# Surrogate-model predictions for materials that may not exist

| Crystal | Symmetry | System | Functional | Remark | Result |
|---|---|---|---|---|---|
| melt-quenched amorphous Nb0.4N0.38Ca0.15H0.07 (2.887 g/cc) | - | - | ML-r2SCAN+rVV10 | a learned potential made the glass | E_form -0.77 eV per atom |
| monolayer ZrNCl on Re(0001) | - | - | ML-r2SCAN+rVV10 | - | rigid work of separation 0.45 J m⁻² |
| Mn5FeCo2P2 | P4/mmm | - | ML-DFT-r2SCAN | - | bulk elastic modulus 136 GPa |
| Be2MgSe3 | Fdd2, orthorhombic | Zn_Mg | ML-r2SCAN with HSE06 band edges | further charges may be stable | (0/−) defect level above the top of the valence band 3.65 eV |